Estimated by a model fitted to DFT

formula & method & work of separation (WoS) [J m-2] \\
\hline
film of CaI$_{2}$ (0001) on TiO$_{2}$ (100) (P4$_{2}$/mnm) & estimated r2SCAN+rVV10 & 0.17 \\